Learned estimates of DFT results for real and hypothetical materials (not first-principles results)

At the ML-r²SCAN with spin–orbit coupling level, Gd3Lu4ScO12 [Pnma] shows a r2SCAN gap with the coupling of 4.2 eV.